crystal, space group, system, method, remark, result
Ca₆ZrO₈, Fm3̄m, "V_O migration, ion charge: -2, path: the easiest", ML-r2SCAN on a learned potential's paths, -, migration barrier Em 2.03 eV
Sr2YS3, R3, -, ML-HSE06, -, estimated band-gap energy 0.00 eV
ScAg₂Sn (100), Pmmn, -, ML-r²SCAN, -, surface energy per unit area 1.01 J m⁻²
Fd-3m LaPt2(100) on F-43m GaAs(110), -, -, ML-r2SCAN+rVV10, this method failed a lab check, interface separation energy 1.79 J m⁻²
CaRhSiO4Cl, C2/c, Cl vacancy, ML-HSE06, further charges may be stable, (0/-1) acceptor level above the valence band 2.62 eV
HoAl₃Fe₈, P3m1, -, ML-r²SCAN, -, formation energy -0.11 eV per atom
CuGaSeS, I2₁2₁2₁, Co_Ga defect, "an ML model of the study of a defect (r2SCAN, against HSE06's band edges)", further charges may be stable, mid-gap defect formation energy in the most favourable chemical-potential limit 0.01 eV
melt-quenched amorphous Ga₀.₃₁As₀.₂₆Te₀.₄₃, -, -, ML-r2SCAN+rVV10, a learned potential made the glass, mass per unit volume 5.27 g/cm^3
In0.5Ga0.5As0.8125P0.1875/In0.875Al0.125P on GaAs(110), -, -, ML-HSE06 + spin-orbit coupling, this method failed a lab check, valence-band offset (In₀.₅Ga₀.₅As₀.₈₁₂₅P₀.₁₈₇₅ minus In₀.₈₇₅Al₀.₁₂₅P) 0.46 eV
amorphous Ti70Nb24Si6 oxide, -, -, ML-r2SCAN with HSE06's shift, a learned potential made the glass; this method failed a lab check, estimated Tauc optical gap 4.07 eV
VRh3, Pm-3m, -, ML-r²SCAN, without LO-TO splitting, highest-frequency Γ mode without LO–TO splitting 230 cm^-1
molybdenum sesquisulfide/silicon(001) contact, -, -, ML-r2SCAN with HSE06 band edges, this method failed a lab check, n-type Schottky barrier 0.41 eV
CuSiO₃, Pmma, -, ML-r2SCAN+U+rVV10, -, shear elastic modulus 33.2 GPa
HgMgTe₂, I4̄2d, Te_Hg defect, ML-r2SCAN+rVV10 with HSE06 band edges, further charges may be stable, (0/-1) acceptor level above the valence band 1.40 eV
Er₂ZnGe₃, Fmmm, -, ML-r²SCAN, -, average linear thermal expansion coefficient at 300 K 15.0 10⁻⁶/K
vanadium aluminum carbide/c-BN(001) contact, -, -, ML-r2SCAN with HSE06 band edges, this method failed a lab check, n-type Schottky barrier 2.73 eV
In0.0625Al0.9375As/Si0.9375Ge0.0625 on GaAs(001), -, -, ML-HSE06 + spin-orbit coupling, this method failed a lab check, valence-band offset (In₀.₀₆₂₅Al₀.₉₃₇₅As minus Si₀.₉₃₇₅Ge₀.₀₆₂₅) -0.43 eV
Nd6BrS4, Cmcm, (130) surface, ML-r²SCAN, -, workfunction 2.54 eV
Ti₃ReZn₂ (001), P4/mmm, -, an ML model of the study of adsorption in HSE06+D4 (starting from r2SCAN+rVV10's structures), -, adsorption energy E_ads of CO calculated using HSE06 with the D4 dispersion correction -3.58 eV
"NaSb₀.₂₅Nb₀.₇₅O₃/lead metastannate heterojunction, coherently strained to (001)-oriented LSAT", -, -, an ML model of a dielectric-dependent hybrid + spin-orbit coupling, this method failed a lab check, valence-band offset (NaNb₀.₇₅Sb₀.₂₅O₃ minus PbSnO₃) -0.97 eV
Ta₃Mn₃P₂Ga, P6̄2m, -, ML-r²SCAN, -, formation energy -0.54 eV per atom
crystalline Nb3WC4 on amorphous Al2O3, -, -, ML-r²SCAN, a learned potential made the glass, unrelaxed interfacial separation energy per unit area 1.13 J m⁻²
melt-quenched amorphous aluminum oxynitride (N/(N+O) = 0.05), -, -, ML-r2SCAN+rVV10, a learned potential made the glass, Young's modulus 169 GPa
BaHo2NiO5, P4/mbm, "neutral Ba vacancy, Ba-rich", ML-r²SCAN, -, formation energy E_f 7.25 eV